Estimates for ideal, clean interfaces

TiW(110) [Fd-3m] [bcc (110)]/FeSi(110) [P2_13] interface by ML-estimated r²SCAN+rVV10 (remark: this method failed a lab check: work of separation) -> W_sep 4.82 J m⁻²
Bi(0001) [R-3m]/PtIn2(111) [Fm-3m] interface by ML-estimated r²SCAN+rVV10 -> W_sep 0.86 J m⁻²